Surrogate-model predictions

Formula, Functional, Work per unit area to separate the interface into two free surfaces [J m⁻²]
P63/mmc Ho(10-11) on P6/mmm YSi2(11-20), ML-estimated r2SCAN+rVV10, 2.49